Estimated by a model fitted to DFT

Within surrogate r2SCAN+rVV10, TaC(100)/YSb(100) is found to have an interfacial work of separation of 1.09 J/m².
I4/mmm Y2BiO2(001) on Pnma LaScO3(100) was studied in surrogate r2SCAN+rVV10 (remark: this method failed a lab check: work of separation), where its interfacial work of separation equals 1.39 J/m².
P6/mmm LaGa2(10-11) on P41212 SiO2(100) was studied in surrogate r2SCAN+rVV10 (remark: this method failed a lab check: work of separation), where its interfacial work of separation equals 2.32 J/m².
trigonal GeO2(01-11)/MgMoN2(0001) was studied in surrogate r2SCAN+rVV10, where its interfacial work of separation equals 3.01 J/m².
Pnnm CaBr2(110) on F-43m ScPtSb(110) was studied in surrogate r2SCAN+rVV10, where its interfacial work of separation equals 0.58 J/m².
TiSi(210)/Ru(10-11) was studied in surrogate r2SCAN+rVV10, where its interfacial work of separation equals 4.7 J/m².
P63/mmc Hf(10-10) on R-3c RhF3(01-12) was studied in surrogate r2SCAN+rVV10 (remark: this method failed a lab check: work of separation), where its interfacial work of separation equals 4.61 J/m².
Within surrogate r2SCAN+rVV10, Bi2Ru2O7(100)/LuIr2(100) is found to have an interfacial work of separation of 4.44 J/m².
Within surrogate r2SCAN+rVV10, Pd(111) on a GaN(10−10) (wurtzite structure) substrate (remark: this method failed its lab check) is found to have an interfacial work of separation of 2.37 J/m².
Ca2Nb2O7(110)/In2Si2O7(010) was studied in surrogate r2SCAN+rVV10, where its interfacial work of separation equals 0.91 J/m².
Within surrogate r2SCAN+rVV10, ZrNi3(10-10)/Al(110) is found to have an interfacial work of separation of 3.83 J/m².
In(001)/BaAu2P4(001) was studied in surrogate r2SCAN+rVV10 (remark: this method failed a lab check: work of separation), where its interfacial work of separation equals 1.18 J/m².
Within surrogate r2SCAN+rVV10, Sr3V2O8(01-15)/Sr3P2O8(01-12) is found to have an interfacial work of separation of 0.92 J/m².
Within surrogate r2SCAN+rVV10, WB(001)/YGe3(010) is found to have an interfacial work of separation of 2.91 J/m².
Within surrogate r2SCAN+rVV10, Pt2B(0001)/cubic HfO2(111) (remark: this method failed a lab check: work of separation) is found to have an interfacial work of separation of 1.19 J/m².
CoSi(100)/Ba2Nb5O9(001) was studied in surrogate r2SCAN+rVV10, where its interfacial work of separation equals 1.86 J/m².